Surrogate-model predictions

{"formula": "monoclinic HfO2", "sg": "P21/c", "case": "Sn on Hf's site next to interstitial Co", "xc": "estimated HSE06", "complex binding energy (Sn_Hf (q = 0) + Co_i (q = 0) → (Sn_Hf-Co_i) (q = 0), positive if bound) [eV]": 0.31}